A fitted model's guesses for known or invented materials

Task: estimate the ML-r2SCAN with HSE06 band edges result for a F-on-Se substitution in Zn2OSe (I-42d) (remark: further charges may be stable).
Answer: (+1/0) donor level above the valence band 1.86 eV

Q: What does ML-r2SCAN+rVV10 give for a film of orthorhombic Cu2MgSiSe4(010) on monoclinic BiVO4(010) (remark: this method failed a lab check)?
A: The ideal work of separation (W_sep) is 0.59 J m⁻².